Approximate values from a learned model for materials that may not exist

ML-DFT-HSE06 run on Tl5In3Sb8F44 (Pm) finished: heat of formation = -2.4 eV/atom
ML-r2SCAN+rVV10, from the Fermi surface run on Ti12Be2V3Ge9 (P3) finished: directionally averaged Drude plasma energy = 1.8 eV